Learned estimates of DFT results for real and hypothetical materials (not calculations).

With ML-r2SCAN meta-GGA, we obtain for triclinic Sc₁₂Al₃GaFe₄S₂₈ (P1) a DOS-weighted average phonon frequency ω_av of 230 cm-1. Calculations on C8H8Cl2Br4Zn (Ccce) with ML-r2SCAN+rVV10 yield a DOS-weighted average phonon frequency ω_av of 885 cm-1. Calculations on triclinic PdNF (P1̄) with ML-r2SCAN+rVV10 yield a DOS-weighted average phonon frequency ω_av of 375 cm-1. Calculations on triclinic Mn₇GaGe₇Mo₈Os₈Pd (P1̄) with ML-r2SCAN meta-GGA yield a DOS-weighted average phonon frequency ω_av of 178 cm-1. With ML-r2SCAN meta-GGA, we obtain for tetragonal Ag₂AlBTe₄ (I4̄) a DOS-weighted average phonon frequency ω_av of 170 cm-1. Calculations on monoclinic Na₉ZrV₉In₈O₄₁ (Pm) with ML-r2SCAN meta-GGA yield a DOS-weighted average phonon frequency ω_av of 357 cm-1. With ML-r2SCAN+rVV10, we obtain for orthorhombic Be₈H₈Cl₂N₄Cd (Ccce) a DOS-weighted average phonon frequency ω_av of 875 cm-1. Calculations on Ba2Sc2O5 (P21/c) with ML-r2SCAN meta-GGA yield a DOS-weighted average phonon frequency ω_av of 287 cm-1. With ML-r2SCAN meta-GGA, we obtain for cubic PtBiS (P2₁3) a DOS-weighted average phonon frequency ω_av of 142 cm-1. With ML-r2SCAN meta-GGA, we obtain for monoclinic BaZnV₂O₇ (barium zinc pyrovanadate) (P2₁/c) a DOS-weighted average phonon frequency ω_av of 369 cm-1. With ML-r2SCAN meta-GGA, we obtain for trigonal Sr₂Al₃PtW₃ (P3m1) a DOS-weighted average phonon frequency ω_av of 178 cm-1. Calculations on YAu5 (I4/mcm) with ML-r2SCAN meta-GGA yield a DOS-weighted average phonon frequency ω_av of 88 cm-1. Calculations on tetragonal FeSi₂O(PO₄)₃ (I4₁cd) with ML-r2SCAN meta-GGA yield a DOS-weighted average phonon frequency ω_av of 546 cm-1. Calculations on monoclinic CdZn₂Se₃ (Cc) with ML-r2SCAN meta-GGA yield a DOS-weighted average phonon frequency ω_av of 143 cm-1. Calculations on hexagonal La₂RuAl₃ (P6₃/mmc) with ML-r2SCAN meta-GGA yield a DOS-weighted average phonon frequency ω_av of 170 cm-1. With ML-r2SCAN meta-GGA, we obtain for rhombohedral RbK(IO₄)₂ (R3̄m) a DOS-weighted average phonon frequency ω_av of 321 cm-1.